Surrogate-model predictions

We ran estimated r2SCAN+rVV10 on Fd-3m ZrW2(110)/Pnma HfSi(110) and found that its work of separation is 4.75 J/m².
We ran estimated r2SCAN+rVV10 on Pnna GeAsSe(001) on I-42m NiSi3P4(100) and found that its work of separation is 0.24 J/m².
When the YF3(111)/Mo(110) interface is calculated with estimated r2SCAN+rVV10 (remark: this method failed a lab check: a work of adhesion's change between two substrates), the work of separation is 0.79 J/m².
When I4/mmm Pa(101)/R-3m LaCuO2(01-12) is calculated with estimated r2SCAN+rVV10 (remark: this method failed a lab check: work of separation), the work of separation is 3.12 J/m².
We ran estimated r2SCAN+rVV10 on Pm-3m Ni3Ge(100)/P-4m2 InGaSb2(100) [zincblende (110)] (remark: this method failed a lab check: work of separation) and found that its work of separation is 2.9 J/m².
We ran estimated r2SCAN+rVV10 on P6/mmm LaZn5(11-21)/P4/mmm NbIr(101) and found that its work of separation is 3.11 J/m².
We ran estimated r2SCAN+rVV10 on Pmmn TaNi3(001) on P4mm PbTiO3(100) (remark: this method failed a lab check: work of separation) and found that its work of separation is 1.86 J/m².
We ran estimated r2SCAN+rVV10 on P42/mnm TiO2(100)/P63/mmc Sc2O2S(0001) and found that its work of separation is 0.99 J/m².